Estimates for ideal, clean interfaces

ZrSiO4(100)/RbLuS2(0001) interface
functional: ML-r²SCAN+rVV10
ideal work of separation (W_sep): 0.31 J m⁻²

Fm-3m Al(110) on I4/mmm Sr2TiO4(001)
functional: ML-r²SCAN+rVV10
remark: this method failed a lab check: work of separation
ideal work of separation (W_sep): 1.11 J m⁻²